Compound; Functional; Grain boundary segregation free energy [eV]
Ti(Mg) alloy at 600 K; ML-DFT-r2SCAN; -0.17
Cu(Tl) alloy at 450 K; ML-DFT-r2SCAN; -0.76
W(H) alloy at 550 K; ML-DFT-r2SCAN; -1.43
Ni(K) alloy at 850 K; ML-DFT-r2SCAN; -1.97
Pd(As) alloy at 500 K; ML-DFT-r2SCAN; -0.68
Pt(Zr) alloy at 900 K; ML-DFT-r2SCAN; -0.14
Ag(Fe) alloy at 550 K; ML-DFT-r2SCAN; -0.10
Cu(Ca) alloy at 800 K; ML-DFT-r2SCAN; -1.33
Al(Te) alloy at 400 K; ML-DFT-r2SCAN; -1.10
Br in Cu at 700 K; ML-DFT-r2SCAN; -1.12
Al(O) alloy at 550 K; ML-DFT-r2SCAN; -0.33
Ir(C) alloy at 550 K; ML-DFT-r2SCAN; -1.22
Cu(In) alloy at 850 K; ML-DFT-r2SCAN; -0.54
Co(Ge) alloy at 750 K; ML-DFT-r2SCAN; -0.32
Ag(H) alloy at 700 K; ML-DFT-r2SCAN; 0.01
Ag(Mg) alloy at 500 K; ML-DFT-r2SCAN; -0.14
Pt(Y) alloy at 700 K; ML-DFT-r2SCAN; -0.70
Y in Rh at 400 K; ML-DFT-r2SCAN; -1.24
Pd(Ir) alloy at 600 K; ML-DFT-r2SCAN; -0.14
Ni(C) alloy at 550 K; ML-DFT-r2SCAN; -0.82
Pt in Ti at 900 K; ML-DFT-r2SCAN; -0.42
Pd in Ru at 500 K; ML-DFT-r2SCAN; -0.39
W(Ba) alloy at 400 K; ML-DFT-r2SCAN; -3.05
N in Ti at 650 K; ML-DFT-r2SCAN; -0.06
Ti(Cu) alloy at 550 K; ML-DFT-r2SCAN; -0.40
Ni(I) alloy at 550 K; ML-DFT-r2SCAN; -1.33
Rh(Mo) alloy at 600 K; ML-DFT-r2SCAN; -0.16
Si in hcp Co at 750 K; ML-DFT-r2SCAN; -0.25
tin in hexagonal close-packed cobalt at 900 K; ML-DFT-r2SCAN; -0.55
K in Co at 850 K; ML-DFT-r2SCAN; -1.85
Au(F) alloy at 650 K; ML-DFT-r2SCAN; -0.45